A fitted model's guesses for materials that may not exist (not calculations).

compound; symmetry; theory; result
Zr₂V₆Sb₉; P4/nmm; ML-r²SCAN; plasma energy 2.03 eV
Li2Ir; Fm-3m; ML-r²SCAN; resistivity ρ at 300 K 13.1 μΩ-cm